Estimates for ideal, clean interfaces

{"formula": "I4/m Ti5Te4(100) on Im-3m Mo(110)", "xc": "ML-estimated r²SCAN+rVV10", "interfacial work of separation [J m-2]": 1.67}
{"formula": "Pa-3 PdAs2(111) on P63/mmc Ta2AlC(0001)", "xc": "ML-estimated r²SCAN+rVV10", "interfacial work of separation [J m-2]": 3.74}
{"formula": "Fm-3m Cu(111) on Pmc21 ScAlN2(010) [wurtzite (10-10)]", "xc": "ML-estimated r²SCAN+rVV10", "remark": "this method failed a lab check: work of separation", "interfacial work of separation [J m-2]": 1.97}
{"formula": "Y(0001) on Sr-ended SrMoO3(001) (cubic perovskite structure)", "xc": "ML-estimated r²SCAN+rVV10", "remark": "this method has passed no lab check, and failed one on pairs that react", "interfacial work of separation [J m-2]": 1.68}
{"formula": "interface between Sc(0001) and α-silicon nitride-type Si3N4(10−10)", "xc": "ML-estimated r²SCAN+rVV10", "remark": "this method failed its lab check", "interfacial work of separation [J m-2]": 3.6}
{"formula": "MoSi2-type TaNi2(001)/tetragonal Zr2Si(001) interface", "xc": "ML-estimated r²SCAN+rVV10", "interfacial work of separation [J m-2]": 4.22}
{"formula": "interface between Ir(111) and ThO2(110)", "xc": "ML-estimated r²SCAN+rVV10", "remark": "this method failed a lab check: a work of adhesion's change between two substrates", "interfacial work of separation [J m-2]": 1.35}
{"formula": "half-Heusler LiAlSi(100)/tetragonal InGaAs2(001) [zincblende (100)] interface", "xc": "ML-estimated r²SCAN+rVV10", "interfacial work of separation [J m-2]": 2.62}